# Properties predicted by machine learning for real and hypothetical materials

interface of β-Ga₂O₃ with β-Al₁.₂₅In₀.₅Ga₀.₂₅O₃, (010) orientation, at the in-plane lattice constant of β-Al₀.₂₅Ga₁.₇₅O₃
functional: an ML model of a dielectric-dependent hybrid with spin–orbit coupling
remark: this method failed a lab check
valence band step from the second layer to the first layer: 0.12 eV

KTaO3/Na0.5Ag0.5NbO3 on SrTiO3(001)
functional: an ML model of a dielectric-dependent hybrid with spin–orbit coupling
remark: this method failed a lab check
valence band step from the second layer to the first layer: -0.98 eV

interface of β-Al₀.₂₅In₀.₂₅Ga₁.₅O₃ with β-AlInₓGa₁₋ₓO₃ (x = 0.25), (010) orientation, at the in-plane lattice constant of β-AlGaO₃
functional: an ML model of a dielectric-dependent hybrid with spin–orbit coupling
remark: this method failed a lab check
valence band step from the second layer to the first layer: 0.12 eV

interface of BaₓSr₁₋ₓTiO₃ (x = 0.5) with PbTiO₃, (001) orientation, at the in-plane lattice constant of KTaO₃
functional: an ML model of a dielectric-dependent hybrid with spin–orbit coupling
remark: this method failed a lab check
valence band step from the second layer to the first layer: -0.86 eV

interface of β-(AlₓGa₁₋ₓ)₂O₃ (x = 0.25) with β-Al₀.₅In₀.₂₅Ga₁.₂₅O₃, (010) orientation, at the in-plane lattice constant of β-Al₁.₂₅In₀.₂₅Ga₀.₅O₃
functional: an ML model of a dielectric-dependent hybrid with spin–orbit coupling
remark: this method failed a lab check
valence band step from the second layer to the first layer: -0.05 eV

β-In0.5Ga1.5O3/β-In0.25Ga1.75O3 on β-Al0.75In0.5Ga0.75O3(010)
functional: an ML model of a dielectric-dependent hybrid with spin–orbit coupling
remark: this method failed a lab check
valence band step from the second layer to the first layer: 0.04 eV

Ca0.5Pb0.5Zr0.25Ti0.75O3/CaSnO3 on LaScO3(001)
functional: an ML model of a dielectric-dependent hybrid with spin–orbit coupling
remark: this method failed a lab check
valence band step from the second layer to the first layer: 1.88 eV

interface of KₓAg₁₋ₓTaO₃ (x = 0.5) with K₀.₅Na₀.₅Nb₀.₅Sb₀.₅O₃, (001) orientation, at the in-plane lattice constant of AgSbO₃
functional: an ML model of a dielectric-dependent hybrid with spin–orbit coupling
remark: this method failed a lab check
valence band step from the second layer to the first layer: 0.75 eV

interface of CaₓPb₁₋ₓSnO₃ (x = 0.5) with NaSbO₃, (001) orientation, at the in-plane lattice constant of KNb₀.₂₅Sb₀.₇₅O₃
functional: an ML model of a dielectric-dependent hybrid with spin–orbit coupling
remark: this method failed a lab check
valence band step from the second layer to the first layer: 1.45 eV

PbSnO3/Ba0.5Sr0.5Zr0.25Ti0.75O3 on PbSnO3(001)
functional: an ML model of a dielectric-dependent hybrid with spin–orbit coupling
remark: this method failed a lab check
valence band step from the second layer to the first layer: 0.44 eV

interface of YₓBi₁₋ₓGaO₃ (x = 0.5) with SrₓPb₁₋ₓTiO₃ (x = 0.5), (001) orientation, at the in-plane lattice constant of Sr₀.₅Pb₀.₅Zr₀.₅Sn₀.₅O₃
functional: an ML model of a dielectric-dependent hybrid with spin–orbit coupling
remark: this method failed a lab check
valence band step from the second layer to the first layer: -0.15 eV

NaTaO3/BiLuO3 on La0.5Bi0.5AlO3(001)
functional: an ML model of a dielectric-dependent hybrid with spin–orbit coupling
remark: this method failed a lab check
valence band step from the second layer to the first layer: -1.57 eV

interface of CaₓPb₁₋ₓSnO₃ (x = 0.5) with CaSnO₃, (001) orientation, at the in-plane lattice constant of KNb₀.₅Sb₀.₅O₃
functional: an ML model of a dielectric-dependent hybrid with spin–orbit coupling
remark: this method failed a lab check
valence band step from the second layer to the first layer: 1.49 eV

interface of β-Al₀.₅In₀.₂₅Ga₁.₂₅O₃ with β-AlInₓGa₁₋ₓO₃ (x = 0.25), (010) orientation, at the in-plane lattice constant of β-Al₀.₅Ga₁.₅O₃
functional: an ML model of a dielectric-dependent hybrid with spin–orbit coupling
remark: this method failed a lab check
valence band step from the second layer to the first layer: 0.19 eV

interface of β-Al₀.₂₅In₀.₂₅Ga₁.₅O₃ with β-(InₓGa₁₋ₓ)₂O₃ (x = 0.125), (010) orientation, at the in-plane lattice constant of β-Al₀.₇₅In₀.₂₅GaO₃
functional: an ML model of a dielectric-dependent hybrid with spin–orbit coupling
remark: this method failed a lab check
valence band step from the second layer to the first layer: 0.05 eV

LaAlO3/AgSbO3 on NdScO3(001)
functional: an ML model of a dielectric-dependent hybrid with spin–orbit coupling
remark: this method failed a lab check
valence band step from the second layer to the first layer: -0.61 eV